Pt3Te7 (P-3), migration of the Te interstitial, path: the easiest by ML-r2SCAN on a learned potential's paths → migration barrier 0.41 eV